formula, space group, system, functional, remark, result
Bi2Si2O7, Cmc2_1, -, ML-HSE06, -, high-frequency dielectric constant 3.93
LaAlO3 (lanthanum aluminate), Pnma, "(001) face, from the bulk band edges", ML-HSE06, -, valence band maximum below the vacuum level 7.37 eV
AlRhCuHf, F-43m, -, ML-r2SCAN, -, bulk elastic modulus 173 GPa
MoLaC2, Amm2, -, ML-r2SCAN, -, room-temperature resistivity 94 μΩ·cm
Zn3TiMg, P-1, -, ML-r2SCAN, -, room-temperature resistivity 47 μΩ·cm
Pm-3m TmIn3(100) on P63/mmc WSe2(0001), -, -, ML-r2SCAN+rVV10, this method failed a lab check, W_sep 0.62 J/m2
BiPO4 (bismuth phosphate), P2_1/c, -, ML-r2SCAN, -, predicted electronic band gap 4.53 eV
Ce(001)/quartz-type SiO2(0001) stack, -, -, ML-r2SCAN+rVV10, this method failed a lab check, W_sep 0.31 J/m2
HfZrO4(001) [P-1] [baddeleyite (001)] contacted by YGe(001) [Cmcm], -, -, ML-r2SCAN+rVV10 with HSE06 band edges, this method failed a lab check, electron barrier height 0.96 eV
"GaAs/InxGa1−xAs (x = 0.5) heterostructure, coherently strained to (110)-oriented Ge", -, -, ML-HSE06 with spin–orbit coupling, this method failed a lab check, band offset CBM(In0.5Ga0.5As) − CBM(GaAs) -0.29 eV
Ca4O9V2, P2_1, -, ML-r2SCAN, -, static k value 11.4
PdKCsC2, P4_12_12, -, ML-HSE06, -, predicted electronic band gap 2.53 eV